Machine-learning estimates, not calculations

| formula | method | remark | result |
|---|---|---|---|
| body-centered tetragonal indium(110)/marcasite-type nickel diantimonide (110) | ML-r²SCAN+rVV10 | - | interface separation energy 1.7 J m⁻² |
| orthorhombic ZrGeTe₄(010)/tetragonal zinc fluoride (100) | ML-r²SCAN+rVV10 | - | interface separation energy 0.2 J m⁻² |
| rutile iridium oxide (100)/hexagonal iron monostannide (101̄0) | ML-r²SCAN+rVV10 | - | interface separation energy 3.1 J m⁻² |
| cubic NiMnSb(100)/cubic cesium bromide (110) | ML-r²SCAN+rVV10 | this method failed a lab check: work of separation | interface separation energy 0.6 J m⁻² |
| hexagonal molybdenum monocarbide (101̄0)/orthorhombic magnesium heptaboride (010) | ML-r²SCAN+rVV10 | this method failed a lab check: work of separation | interface separation energy 2.9 J m⁻² |
| orthorhombic Zr₂Se(010)/hcp erbium(101̄1) | ML-r²SCAN+rVV10 | - | interface separation energy 2.7 J m⁻² |
| cubic iridium(111)/hexagonal niobium diboride (101̄1) | ML-r²SCAN+rVV10 | - | interface separation energy 4.2 J m⁻² |
| hexagonal SrAg₅(101̄0)/rock-salt lutetium nitride (100) | ML-r²SCAN+rVV10 | this method failed a lab check: work of separation | interface separation energy 1.1 J m⁻² |
| Fm-3m VN(100) on I4/mcm SrS2(112) | ML-r²SCAN+rVV10 | this method failed a lab check: work of separation | interface separation energy 1 J m⁻² |
| hexagonal niobium gallium carbide (0001)/tetragonal zirconium trialuminide (101) | ML-r²SCAN+rVV10 | - | interface separation energy 3.9 J m⁻² |
| titanium monosilicide (110)–strontium(001) interface | ML-r²SCAN+rVV10 | this method has passed no lab check, and failed one on pairs that react | work of interfacial separation per unit area 1.5 J m⁻² |
| orthorhombic iron monoboride (210)/rock-salt nickel oxide (100) | ML-r²SCAN+rVV10 | this method failed a lab check: work of separation | interface separation energy 1.2 J m⁻² |
| orthorhombic scandium monogermanide (010)/tetragonal lanthanum copper oxyselenide (101) | ML-r²SCAN+rVV10 | this method failed a lab check: work of separation | interface separation energy 1.5 J m⁻² |
| hexagonal niobium nitride (101̄0)/β′-NbRu(111) | ML-r²SCAN+rVV10 | - | interface separation energy 4 J m⁻² |
| Si-terminated ruthenium monosilicide (111)–platinum(001) interface | ML-r²SCAN+rVV10 | this method has passed no lab check, and failed one on pairs that react | work of interfacial separation per unit area 4.6 J m⁻² |
| bcc molybdenum(100)/orthorhombic LiC(011) | ML-r²SCAN+rVV10 | this method failed a lab check: work of separation | interface separation energy 2.4 J m⁻² |